{"compound": "ordered AlMo0.375W2.625", "space_group": "P4_2/mcm", "method": "ML-r²SCAN", "abs((N_↑ − N_↓)/(N_↑ + N_↓)) at EF [%]": 2.0}
{"compound": "Ta2Os15Pt3", "space_group": "Amm2", "method": "ML-r²SCAN", "spectral width of the indefinite-permittivity range [eV]": 0.000}
{"compound": "La9Cu2Pd9Au", "space_group": "P-42m", "method": "ML-r²SCAN", "mean sound velocity vm [km s⁻¹]": 1.63}
{"compound": "HfSn3O8", "space_group": "P1", "system": "Rh on Hf's site", "method": "ML-r2SCAN with HSE06 band edges", "remark": "further charges may be stable", "donor level (1+/0) below Ec [eV]": 2.62}
{"compound": "MgMn5Se6", "space_group": "C2/m", "method": "ML-r²SCAN", "first-moment Debye temperature [K]": 257}
{"compound": "LaAuPbO", "space_group": "P4/nmm", "method": "ML-r²SCAN", "Im ε_inter at ħω = 1.25 eV": 6.0}
{"compound": "YAg4Te2", "space_group": "I4/mmm", "method": "ML-r²SCAN", "Young's modulus [GPa]": 43.3}
{"compound": "C6H6Al2N4Sn", "space_group": "C2/c", "method": "ML-r2SCAN+rVV10", "energy offset of the second conduction band from the first [eV]": 0.02}
{"compound": "Li2LuCd2GaS6", "space_group": "P3", "method": "ML-r²SCAN", "highest phonon frequency ω_max [cm-1]": 419}
{"compound": "RbAgSe4", "space_group": "P2_12_12_1", "system": "F_Se, in the growth environment that most promotes this defect", "method": "ML-r2SCAN+rVV10 with HSE06 band edges", "remark": "further charges may be stable", "formation energy at the VBM for charge state 0 [eV]": 1.52}
{"compound": "Fe5Ni5P16Ir6W", "space_group": "I4_1md", "method": "ML-r²SCAN", "minimum unscreened plasma energy over polarizations [eV]": 1.58}
{"compound": "SnSe2", "space_group": "P-3m1", "system": "Sb on Sn's site, in the growth that favours it most", "method": "ML-r2SCAN+rVV10 with HSE06 band edges", "remark": "further charges may be stable", "formation energy at the VBM for charge state +1 [eV]": -0.56}
{"compound": "Ba8Zr4Ir9Pt3", "space_group": "P4/m", "method": "ML-r²SCAN", "absorption cross section per particle volume (C_abs/V) for a small sphere immersed in water, 400 to 700 nm [μm²/μm³]": 13.4}
{"compound": "BaIrUO6", "space_group": "P312", "method": "ML-r²SCAN", "splitting between the top valence band and the next same-spin band [eV]": 0.160}
{"compound": "Zn3Ti5", "space_group": "Cmmm", "method": "ML-r²SCAN", "ρ0λ along the best axis [×10⁻¹⁶ Ω m²]": 17.4}
{"compound": "HfCuGaAl", "space_group": "Pca2_1", "method": "ML-r²SCAN", "spin polarization of the current [%]": 0}
{"compound": "SrNiAl2", "space_group": "Cmcm", "method": "ML-r²SCAN", "N(EF) [per eV per atom]": 0.479}
{"compound": "SrCaSeTe", "space_group": "R3m", "method": "ML-r2SCAN+rVV10 and r2SCAN", "maximum thickness-shear electromechanical coupling coefficient k² [%]": 0.1}
{"compound": "Hf8Zn2Ga9Cu4Te", "space_group": "I-4m2", "method": "ML-r²SCAN", "ρ0λ along the best axis [×10⁻¹⁶ Ω m²]": 23.1}
{"compound": "CrV2O6", "space_group": "C2", "method": "ML-r2SCAN+U and HSE06", "band center of the strongest IR absorption [cm-1]": 666}
{"compound": "Cd3SO6", "space_group": "P2_1/c", "method": "ML-r²SCAN", "energy separation between the two highest valence bands [eV]": 0.001}
{"compound": "Rb2Ba2(CO3)3", "space_group": "Amm2", "method": "ML-r²SCAN", "maximum thickness-shear electromechanical coupling coefficient k² [%]": 0.3}
{"compound": "RbTl4Cl5", "space_group": "C2/m", "method": "ML-r2SCAN + spin-orbit coupling", "Eg (r2SCAN+SOC) [eV]": 2.91}
{"compound": "MgAl3O", "space_group": "P2_1/m", "method": "ML-r²SCAN", "absorption cross section per particle volume (C_abs/V) for a small sphere immersed in water, 400 to 700 nm [μm²/μm³]": 9.6}